Compound & Space group & Case & Method & Remark & Result \\
\hline
PaFe2 & Fd-3m & - & ML-DFT-r2SCAN & - & plasma frequency 3.67 eV \\
Cd$_{0.5}$Zn$_{0.5}$Se/InP heterojunction (substrate: InP(001)) & - & - & ML-HSE06 + spin-orbit coupling & this method failed a lab check & hole barrier from the first layer into the second -0.36 eV \\
tetragonal KNaCdTe$_2$ & I$\bar{4}$m2 & V$_\text{Te}$ (q = 0) defect, Te-rich conditions & ML-DFT-HSE06 & - & defect formation energy 2.71 eV \\
Ba2LuO3(O2) & Pmmn & - & ML-DFT-r2SCAN & - & plasma frequency 1.45 eV \\
monoclinic PbIr$_4$S$_8$ & C2 & - & ML-DFT-r2SCAN & without LO-TO splitting & top optical phonon 428 cm-1 \\
Pm-3m HoMg(110) on P42/nmc Nb4O5(100) & - & - & ML-r2SCAN+rVV10 & this method failed a lab check & work of separation 3.25 J/m² \\
monoclinic CBeGeO$_4$ & Cm & - & ML-DFT-r2SCAN & - & hole mass 1.99 m_e \\
amorphous Si63Ca19Ta18 oxynitride with 31% N & - & - & ML-r2SCAN+rVV10 & a learned potential made the glass & density 3.97 g/cm³ \\
Ti$_3$InN(100) (Pm$\bar{3}$m) on top of ZnSe(110) (F$\bar{4}$3m) & - & - & ML-r2SCAN+rVV10 with HSE06 band edges & this method failed a lab check & electron barrier 0.52 eV \\
cubic InAs & F$\bar{4}$3m & Zr$_\text{In}$ defect & an ML model of the study of a defect (r2SCAN+rVV10, against HSE06's band edges) & further charges may be stable & defect's formation energy in mid-gap, under the growth that favours it 1.36 eV \\
tetragonal CaZr(AsO$_4$)$_2$ & I$\bar{4}$m2 & Pm$_\text{Ca}$ defect, in the growth regime where the defect forms most readily & ML-r2SCAN with HSE06 band edges & further charges may be stable & formation energy with Fermi level in mid gap -0.09 eV \\
monoclinic Ni(SeO$_4$)$_2$ & C2/m & - & ML-r2SCAN+U+rVV10 & - & shear modulus 12.0 GPa \\